Machine-learning estimates, not calculations

crystal  space group  case  functional  remark  result
hexagonal lanthanum oxide  P$\bar{3}$m1  K–Sr defect pair ($\mathrm{K_{La}}$–$\mathrm{Sr_{La}}$)  ML-estimated hybrid DFT (HSE06)  shallow levels aren't counted  transition level above valence band (0/-1) 0.78 eV
wurtzite gallium nitride  P6$_3$mc  F–Co defect pair ($\mathrm{F_{N}}$–$\mathrm{Co_{i}}$)  surrogate hybrid DFT (HSE06)  shallow levels aren't counted  transition level above valence band (+3/+1) 1.76 eV
2H-tungsten disulfide  P6$_3$/mmc  Y–Cu defect pair ($\mathrm{Y_{W}}$–$\mathrm{Cu_{i}}$)  ML-estimated hybrid DFT (HSE06)  shallow levels aren't counted  transition level above valence band (0/-1) 0.29 eV
monoclinic gallium oxide  -  Si–Be defect pair ($\mathrm{Si_{O}}$–$\mathrm{Be_{i}}$)  ML-estimated hybrid DFT (HSE06)  shallow levels aren't counted  transition level above valence band (+6/+4) 1.67 eV
wurtzite beryllium oxide  P6$_3$mc  Se–N defect pair ($\mathrm{Se_{O}}$–$\mathrm{N_{i}}$)  ML-estimated hybrid DFT (HSE06)  shallow levels aren't counted  transition level above valence band (-1/-3) 7.33 eV
β-silicon nitride  -  Cd–P defect pair ($\mathrm{Cd_{Si}}$–$\mathrm{P_{Si}}$)  ML-hybrid DFT (HSE06)  shallow levels aren't counted  transition level above valence band (0/-1) 1.13 eV
α-alumina  -  P–vacancy defect pair ($\mathrm{P_{O}}$–$\mathrm{V_{O}}$)  ML-hybrid DFT (HSE06)  shallow levels aren't counted  transition level above valence band (-1/-2) 7.96 eV
wurtzite AlN  P63mc  As on N's site next to Be on Al's site  ML-hybrid DFT (HSE06)  shallow levels aren't counted  transition level above valence band (+1/0) 1.56 eV
bixbyite indium oxide  Ia$\bar{3}$  Be–Ti defect pair ($\mathrm{Be_{In}}$–$\mathrm{Ti_{In}}$)  estimated hybrid DFT (HSE06)  shallow levels aren't counted  transition level above valence band (+1/0) 0.86 eV
3C-silicon carbide  F$\bar{4}$3m  N–Sb defect pair ($\mathrm{N_{C}}$–$\mathrm{Sb_{Si}}$)  ML-estimated hybrid DFT (HSE06)  shallow levels aren't counted  transition level above valence band (+2/+1) 1.67 eV
diamond cubic Si  Fd-3m  interstitial H next to interstitial Na  ML-predicted hybrid DFT (HSE06)  shallow levels aren't counted  transition level above valence band (+2/0) 0.14 eV
quartz (silica)  P3$_2$21  Hf–S defect pair ($\mathrm{Hf_{Si}}$–$\mathrm{S_{O}}$)  surrogate hybrid DFT (HSE06)  shallow levels aren't counted  transition level above valence band (+1/0) 2.15 eV
zincblende SiGe  F$\bar{4}$3m  I–In defect pair ($\mathrm{I_{Si}}$–$\mathrm{In_{Si}}$), ordered alloy structure  ML-predicted hybrid DFT (HSE06)  shallow levels aren't counted  transition level above valence band (+2/0) 0.49 eV
orthorhombic HfO$_2$ (hafnium oxide)  Pca2$_1$  Sn–W defect pair ($\mathrm{Sn_{Hf}}$–$\mathrm{W_{Hf}}$)  surrogate hybrid DFT (HSE06)  shallow levels aren't counted  transition level above valence band (+2/+1) 3.08 eV
wurtzite zinc oxide  P6$_3$mc  Ba–vacancy defect pair ($\mathrm{Ba_{Zn}}$–$\mathrm{V_{Zn}}$)  ML-estimated hybrid DFT (HSE06)  shallow levels aren't counted  transition level above valence band (+1/0) 0.41 eV
monoclinic zirconia  -  Sc–Cr defect pair ($\mathrm{Sc_{Zr}}$–$\mathrm{Cr_{i}}$)  ML-hybrid DFT (HSE06)  shallow levels aren't counted  transition level above valence band (+2/+1) 2.19 eV